Surrogate-model predictions

tetragonal ZrH$_{2}$(112) grown on β-PbF$_{2}$(110)
functional: ML-r²SCAN+rVV10
remark: this method failed a lab check: work of separation
W$_{sep}$: 1.3 J m⁻²

R-3m Bi3Se4(0001) on Fd-3m LuIr2(100)
functional: ML-r²SCAN+rVV10
W$_{sep}$: 2.2 J m⁻²

tetragonal Zr$_{3}$Te(110) grown on cubic V$_{3}$Sb(110)
functional: ML-r²SCAN+rVV10
W$_{sep}$: 4.6 J m⁻²

tetragonal MnIr(112) grown on cubic TmMg(100)
functional: ML-r²SCAN+rVV10
W$_{sep}$: 3.6 J m⁻²

hexagonal Cd(0001) grown on orthorhombic OsP$_{2}$(010)
functional: ML-r²SCAN+rVV10
remark: this method failed a lab check: work of separation
W$_{sep}$: 1.3 J m⁻²

Fm-3m ZrO2(111) on P63mc InN(0001)A
functional: ML-r²SCAN+rVV10
W$_{sep}$: 1.7 J m⁻²

orthorhombic Ge$_{2}$ON$_{2}$(010) grown on rhombohedral Ga$_{2}$O$_{3}$(10-11)
functional: ML-r²SCAN+rVV10
W$_{sep}$: 2.3 J m⁻²

hexagonal TaSi$_{2}$(10-10) grown on orthorhombic LaScO$_{3}$(001)
functional: ML-r²SCAN+rVV10
remark: this method failed a lab check: work of separation
W$_{sep}$: 2.1 J m⁻²

P6/mmm TaB2(10-11) on P213 RhSi(100)
functional: ML-r²SCAN+rVV10
W$_{sep}$: 2.8 J m⁻²

fcc Cu(111) grown on cubic HoTl(110)
functional: ML-r²SCAN+rVV10
W$_{sep}$: 2.6 J m⁻²

zinc blende-type SiC(110) covered by Co(0001)
functional: ML-r²SCAN+rVV10
remark: this method failed its lab check
W$_{sep}$: 3.5 J m⁻²

cubic ScAl$_{3}$(100) grown on cubic RbI(100)
functional: ML-r²SCAN+rVV10
remark: this method failed a lab check: work of separation
W$_{sep}$: 0.3 J m⁻²

L12 VIr$_{3}$(100) grown on hcp Lu(10-10)
functional: ML-r²SCAN+rVV10
W$_{sep}$: 5.3 J m⁻²

tetragonal PbF$_{4}$(001) grown on rhombohedral Ba$_{2}$BiSbO$_{6}$(01-12)
functional: ML-r²SCAN+rVV10
W$_{sep}$: 0.9 J m⁻²

orthorhombic NbB(010) grown on hexagonal AlN(11-20)
functional: ML-r²SCAN+rVV10
remark: this method failed a lab check: work of separation
W$_{sep}$: 2.7 J m⁻²

barium tungstate (101) grown on barium nickelate (101̄0)
functional: ML-r²SCAN+rVV10
W$_{sep}$: 0.6 J m⁻²

cubic GeTe(110) grown on α-BaCu$_{2}$S$_{2}$(001)
functional: ML-r²SCAN+rVV10
W$_{sep}$: 0.7 J m⁻²

YB$_{2}$(10−11) covered by Tl(0001)
functional: ML-r²SCAN+rVV10
remark: this method has passed no lab check, and failed one on pairs that react
W$_{sep}$: 1.5 J m⁻²

α-Ga(001) grown on fcc Rh(100)
functional: ML-r²SCAN+rVV10
W$_{sep}$: 4.4 J m⁻²

cubic MgPd(111) grown on cubic SrTl(110)
functional: ML-r²SCAN+rVV10
W$_{sep}$: 2.1 J m⁻²

Pbcn W2C(101) on Pm-3n W(111)
functional: ML-r²SCAN+rVV10
W$_{sep}$: 6.4 J m⁻²

cubic LaMg(110) grown on hexagonal TaSi$_{2}$(10-10)
functional: ML-r²SCAN+rVV10
W$_{sep}$: 3 J m⁻²

TiSi(110) covered by Na(110)
functional: ML-r²SCAN+rVV10
remark: this method has passed no lab check, and failed one on pairs that react
W$_{sep}$: 1 J m⁻²

hexagonal Mg(0001) grown on tetragonal CuMnAs(001)
functional: ML-r²SCAN+rVV10
W$_{sep}$: 2.4 J m⁻²